Surrogate-model predictions

[surrogate HSE06] baddeleyite-type HfO2, defect pair of an yttrium-for-hafnium substitution and a copper-for-hafnium substitution: binding energy (positive if they attract) (between neutral defects) = 1.12 eV
[ML-predicted HSE06] monoclinic InGaZnO4 (P2/m), defect pair of an yttrium-for-zinc substitution and a potassium-for-gallium substitution, ordered arrangement of the alloy atoms: binding energy (positive if they attract) (K_Ga(-1) + Y_Zn(+1) → K_Ga–Y_Zn(0)) = 0.51 eV
[ML-estimated HSE06] α-GaN, defect pair of a potassium interstitial defect and a sulfur-for-nitrogen substitution: binding energy (positive if they attract) (S_N(+1) + K_i(+1) → S_N–K_i(+2)) = -0.45 eV